1. Y4Si2O7S3 (I41/amd): ML-r²SCAN conduction-band effective mass parallel to the ab plane 1.74 m₀
2. CsTl2Tb3F12 (R-3m): ML-r²SCAN conduction-band effective mass parallel to the ab plane 1.52 m₀
3. tetragonal Ce1 Na1 O2 (I41/amd, no. 141): ML-r2SCAN+U conduction-band effective mass parallel to the ab plane 0.53 m₀
4. rhombohedral As2 Cs2 Hg1 Rb2 (R-3m, no. 166): ML-r2SCAN+rVV10 conduction-band effective mass parallel to the ab plane 0.33 m₀
5. SrCuMg14O16 (P4/mmm): ML-r²SCAN conduction-band effective mass parallel to the ab plane 6.0 m₀
6. trigonal zinc pertechnetate (P-3m1, no. 164): ML-r2SCAN+U+rVV10 conduction-band effective mass parallel to the ab plane 4.1 m₀
7. tetragonal F7 Ra1 Si2 Te1 (I4/mmm, no. 139): ML-r2SCAN+U conduction-band effective mass parallel to the ab plane 1.52 m₀
8. trigonal Mn1 O3 Os1 (P-31m, no. 162): ML-r²SCAN conduction-band effective mass parallel to the ab plane 2.30 m₀
9. tetragonal tetrapotassium decachloro-μ-oxodiruthenate (I4/mmm, no. 139): ML-r2SCAN+rVV10 conduction-band effective mass parallel to the ab plane 21.2 m₀
10. hexagonal Ba2 Cr1 Nb1 O6 (P63/mmc, no. 194): ML-r2SCAN+U conduction-band effective mass parallel to the ab plane 1.28 m₀
11. RbLi2Mg2F7 (I4/mmm): ML-r²SCAN conduction-band effective mass parallel to the ab plane 0.58 m₀
12. trigonal B2 La1 O6 Rb3 (P-3m1, no. 164): ML-r²SCAN conduction-band effective mass parallel to the ab plane 0.61 m₀